# Estimates from a network trained on simulations for possibly hypothetical materials (not first-principles results)

| Formula | Space group | Case | Theory | Remark | Charge-state transition level (0/−1) referenced to the VBM [eV] |
|---|---|---|---|---|---|
| PbF3 | Cmme | Pd on Pb's site | ML-r2SCAN with HSE06 band edges | further charges may be stable | 2.59 |
| calcium tantalum oxide CaTa$_{2}$O$_{6}$ | P$\bar{3}$1m | H interstitial | ML-DD-RSH-CAM | further charges may be stable | 6.21 |